Estimated by a model fitted to DFT

We ran ML-HSE06 on the Mo-on-Ti substitution adjacent to C substituting for Ti in anatase TiO2 and found that its neutral complex dissociation energy is 0.33 eV.
When the Se_S substitutional defect as a nearest neighbour of one F atom in place of a host S atom in 2H-WS2 is calculated with ML-estimated HSE06, the binding energy (positive if they attract) (F_S(-1) + Se_S(0) → F_S–Se_S(-1)) is 0.17 eV.
We ran ML-predicted HSE06 on a nearest-neighbor pair of C at an O site and a Be atom occupying a Hf site in monoclinic HfO2 and found that its binding energy (positive if they attract) (Be_Hf(-2) + C_O(-2) → Be_Hf–C_O(-4)) is -0.96 eV.
When the -2 state of the Ge_Ca-V_Ca pair in fluorite CaF2 is calculated with surrogate r2SCAN, the migration energy is 1.74 eV.
When migration of interstitial Ru in Ge (space group Fd-3m) (diamond-cubic, charge +2) is calculated with ML-predicted HSE06, the migration barrier is 0.98 eV.
We ran ML-HSE06 on Ca at a site normally held by Al next to Cl at a site normally held by N in wurtzite AlN and found that its complex binding energy for total charge +1 is 1.46 eV.
We ran ML-estimated HSE06 on an I atom occupying a N site paired with substitutional La on the Si sublattice in β-Si3N4 (remark: shallow levels aren't counted) and found that its +1/-1 charge-state transition energy above the VBM is 4.08 eV.
When one Ge atom in place of a host Si atom as a nearest neighbour of Ba on the Si sublattice in 3C-SiC is calculated with estimated HSE06 (remark: shallow levels aren't counted), the E_C − ε(+2/+1) is 2.1 eV.